compound, space group, case, theory, result
NiNb2Se6, C2/m, -, ML-r²SCAN+U, formation energy -0.7 eV per atom
CuFe₂HfC₂O₄Cl₁₂, "C2/c, No. 15", (100) face, ML-r²SCAN+rVV10, ionization potential 7.6 eV